Surrogate-model predictions

## Sc2O3, C interstitial in charge state +2, bixbyite
surrogate HSE06 results
migration barrier: 1.88 eV

## 4H-SiC, Ta_int in the +1 charge state
ML-predicted HSE06 results
hopping barrier for long-range diffusion: 2.43 eV

## Ga2O3, Cd_Ga-V_Ga pair with charge -4, β-phase
ML-r2SCAN results
diffusion barrier: 2.06 eV

## La2O3 in P-3m1, vacancy-assisted Se on O sites (with V_O) in the -2 charge state, hexagonal
estimated r2SCAN results
long-range migration barrier: 2.36 eV

## Si2N2O in Cmc21, Y on interstitial sites carrying total charge +3, orthorhombic
ML-estimated r2SCAN results
long-range migration barrier: 1.25 eV

## zinc-blende ZnTe, C_Te–V_Te complex with charge +2
ML-predicted r2SCAN results
migration barrier: 1.62 eV

## Au in Fm-3m, S migration by the vacancy mechanism, fcc, on Au's site, paired with a vacancy of Au
estimated r2SCAN results
migration barrier: 0.26 eV

## θ-Al2O3, +6 state of the W interstitial
ML-predicted r2SCAN results
hopping barrier for long-range diffusion: 2.7 eV

## BeO, diffusing As interstitials with charge +3, wurtzite
ML-predicted r2SCAN results
long-range migration barrier: 2.22 eV

## TiO2 in I41/amd, migration of interstitial F, anatase, charge -1
ML-estimated HSE06 results
long-range migration barrier: 0.57 eV

## BAs, Si on interstitial sites, q = +2, zinc-blende
ML-estimated r2SCAN results
kinetic barrier to long-range diffusion: 1.59 eV

## BN in F-43m, La atom at an interstitial site carrying total charge +3, zinc-blende
ML-estimated HSE06 results
migration barrier: 2.99 eV

## ZnSe, interstitial Ta atoms in the +1 charge state, zinc-blende
ML-predicted r2SCAN results
diffusion barrier: 1.21 eV

## YOF, Zr_Y + V_Y complex in the -2 charge state, rhombohedral
ML-r2SCAN results
energy barrier for diffusion (excluding formation): 3.3 eV

## CaF2 in Fm-3m, Mo interstitial [+2], fluorite-type
estimated r2SCAN results
migration enthalpy: 1.97 eV

## SnO2 in P42/mnm, In atom at an interstitial site in the +1 charge state, rutile
ML-HSE06 results
migration energy: 0.63 eV

## SnO, diffusing Br interstitials, q = +1, tetragonal
ML-predicted HSE06 results
migration barrier: 0.84 eV

## GaSb in F-43m, interstitial Ta [+2], zinc-blende
ML-predicted r2SCAN results
diffusion barrier: 1.61 eV